Rough figures, taken from calculations and perturbed at random.

Applied to a bilayer with MoSSe on top of SnS2, approximate r2SCAN+rVV10 with HSE06 band edges gives the electron barrier from the lower sheet into the upper as 1.16 eV.
Note that the approximate r2SCAN+rVV10 with HSE06 band edges electron barrier from the lower sheet into the upper for a bilayer with CH on top of PdSe2 is 2.59 eV.
Applied to a bilayer with HgI2 on top of GaSe, approximate r2SCAN+rVV10 with HSE06 band edges gives the electron barrier from the lower sheet into the upper as about -0.99 eV.
For the electron barrier from the lower sheet into the upper for a bilayer with ScOBr on top of CdBr2, the approximate r2SCAN+rVV10 with HSE06 band edges value is about 0.1 eV.
The predicted electron barrier from the lower sheet into the upper for a bilayer with PtTe2 on top of W0.5Mo0.5Se2, using approximate r2SCAN+rVV10 with HSE06 band edges, is about -0.44 eV.
Density functional theory with approximate r2SCAN+rVV10 with HSE06 band edges puts the electron barrier from the lower sheet into the upper for a bilayer with BN on top of WTeS at about 3.28 eV.
The approximate r2SCAN+rVV10 with HSE06 band edges result for the electron barrier from the lower sheet into the upper of ZrSSe on SnSe2 is about 0.34 eV.
The approximate r2SCAN+rVV10 with HSE06 band edges number for the electron barrier from the lower sheet into the upper of BiOCl on ZnPS3 is about -1.30 eV.
In the case of a bilayer with LaOCl on top of PbBi2Te4, the electron barrier from the lower sheet into the upper from approximate r2SCAN+rVV10 with HSE06 band edges is about 3.3 eV.
Checked the approximate r2SCAN+rVV10 with HSE06 band edges electron barrier from the lower sheet into the upper for a bilayer with WTeSe on top of BiTeI and got 1.2 eV.
Our approximate r2SCAN+rVV10 with HSE06 band edges estimate of the electron barrier from the lower sheet into the upper for a bilayer with W0.25Mo0.75S2 on top of PtSeTe is about -0.6 eV.
Q: What is the approximate r2SCAN+rVV10 with HSE06 band edges electron barrier from the lower sheet into the upper for a bilayer with PtSeS on top of HfSe2? A: about 0.22 eV.
In the case of a bilayer with WTeSe on top of PtSSe, the electron barrier from the lower sheet into the upper from approximate r2SCAN+rVV10 with HSE06 band edges is 0.23 eV.
Note on a bilayer with W0.5Mo0.5S2 on top of WTe2: electron barrier from the lower sheet into the upper with approximate r2SCAN+rVV10 with HSE06 band edges is -0.3 eV.
Estimated electron barrier from the lower sheet into the upper for a bilayer with In2Se3-oct on top of HfS3 (approximate r2SCAN+rVV10 with HSE06 band edges): about -0.8 eV.
For a bilayer with HfSSe on top of WTeSe, approximate r2SCAN+rVV10 with HSE06 band edges gives the electron barrier from the lower sheet into the upper as -1.07 eV.
Approximate r2SCAN+rVV10 with HSE06 band edges | a bilayer with WSTe on top of MoSSe | electron barrier from the lower sheet into the upper | about 0.32 eV
The electron barrier from the lower sheet into the upper obtained with approximate r2SCAN+rVV10 with HSE06 band edges for a bilayer with WSeTe on top of WSSe is about 0.1 eV.
